Estimates, from a fitted model

compound | ML-estimated C12 [GPa]
SrNi(SO3)2, 42.7
MgSO2, 44.6
tribarium dinitride (Ba3N2) (Ia-3, cubic), 26.4
HoNi2P2C, 114
In0.08Al0.72P6.32W0.88, 66
Al0.8Co6.32Mo0.044W0.836, 168
Sb2Ir3Ru3O15, 168
Cs2RbBiCl6, 9.9
YNiAsO, 89
YNi3Ga1.6Br0.4, 87
Hf2Tl7Ga3Se12, 17.0
Tb6MgSn6Sb2O27, 114
Ge0.5Si0.5C (F-43m, cubic), 118
FePdRh, 146
SrGa2Ni2C (I4/mmm, tetragonal), 68
Cs2SnI5.44Br0.56, 8.4
Zn0.8Mn2.2O4, 93
Sr3Tm3Al7Rh8, 72
Ni3.04Al0.88S0.02Ta0.06, 150
Co0.1Cu0.9, 104
Be2PbO4 (R-3), 105
CrCoPt, 143
Nb0.86Mo0.14, 140
AlDy6GaO24Ru6, 123